Neural-network predictions for possibly hypothetical materials

ML-DFT-r2SCAN run on O5 Sc1 Ti1 Y1 [F-43m, #216] finished: mean electron effective mass = 1.67 m_e